Crystal & Method & Remark & Adhesion work (no more than twice the surface energy of the metal) [J m-2] \\
\hline
palladium(001) coating on B-terminated rhenium diboride (0001) & ML-r2SCAN+rVV10 & this method failed a lab check & 3.53 \\
cobalt(0001) coating on N-terminated ditantalum nitride ($\bar{1}$2$\bar{1}$1) & ML-r2SCAN+rVV10 & this method failed a lab check & 3.65 \\
platinum(111) coating on beryllium oxide (10$\bar{1}$0) & ML-r2SCAN+rVV10 & this method failed a lab check & 0.81 \\
TiN(001) on Al-ended LiAlO2(101) (γ-LiAlO2 structure) & ML-r2SCAN+rVV10 & this method failed a lab check & 1.60 \\
CuPd(110) coating on tantalum(V) nitride (011) & ML-r2SCAN+rVV10 & this method failed a lab check & 1.63 \\
calcium(001) coating on tantalum carbide (110) & ML-r2SCAN+rVV10 & this method failed a lab check & 1.09 \\
bismuth(0001) coating on Pt-terminated PtCoO$_2$(0001) & ML-r2SCAN+rVV10 & this method failed a lab check & 0.64 \\
thallium(0001) coating on scandium phosphate (100) & ML-r2SCAN+rVV10 & this method failed a lab check & 0.400 \\